* MgNiGe2 (Cmcm, #63): ML-r²SCAN net magnetic moment μ 0.00 μ_B/atom
* NiRbF6 (P-1, #2): ML-r2SCAN+U Debye temp. (from avg. phonon frequency) 562 K
* Y2HgF8 (C2/m, #12): ML-r2SCAN+U electron DOS mass m_de 0.9 m₀
* Ca2OBr2 (Fm-3c, #226), for T = 300 K: ML-r²SCAN κ_ph with boundary scattering for 100 nm grains 2.1 W/m·K
* Ba3Mg3Ga2Pd3C3 (Cmcm): ML-r²SCAN Fermi-level density of states 0.38 per eV per atom
* Pr4AlSiN (Cmcm, #63): ML-r²SCAN cohesion energy 4.9 eV atom⁻¹
* Cs9K3Tl8Cl12F8 (Cm, #8): ML-r²SCAN r²SCAN energy gap without spin-orbit interaction 3.8 eV
* Ca2Rh4PtGe3 (P-4m2, #115): ML-r²SCAN light transmittance τ_v of a 10 nm layer 28 %
* Ir3O2Cl4 (P2_1/c, #14): ML-r2SCAN+U shifted to the HSE06 gap linear absorption coefficient (direct transitions, 589 nm) 20 per μm
* TiCu2NiPd5Se5 (P2/m): ML-r²SCAN bulk modulus 105 GPa
* ScRh on GaP(110): ML-r2SCAN with HSE06 band edges (remark: this method failed a lab check) barrier height Φ_Bp 1.2 eV
* Zr6GaZn2 (P-62m, #189): ML-r²SCAN elastic tensor component C11 168 GPa
* KBe3IrO6 (P2_1, #4): ML-r²SCAN V/N 10 Å³ per atom
* Cs2PbICl3 (I4mm): ML-r2SCAN shifted to the HSE06 gap with spin–orbit coupling RI at 589 nm (along c) 2.0
* Ni3PdSi4 (R-3, #148): ML-r²SCAN ε″ (interband, 1.25 eV) 17
* UGa2O6 (C2/c): ML-r2SCAN+rVV10 vibrational Helmholtz energy A_vib at 50 K 67 meV per atom